Surrogate-model predictions

ML-estimated r²SCAN gives Cr hopping between interstitial positions in InP (q=+3) a migration barrier of 1.51 eV.
surrogate HSE06 predicts that Br migration by the interstitial mechanism in HfO2 in Pca21 (polar orthorhombic, charge +3) has a migration barrier of 1.78 eV.
ML-estimated r²SCAN gives Mo migration by the interstitial mechanism in SnO2 in P42/mnm (rutile, charge +2) a migration barrier of 1.12 eV.
ML-r²SCAN predicts that Ni hopping between interstitial positions in ordered zinc-blende SiGe (q=0) has a migration barrier of 0.51 eV.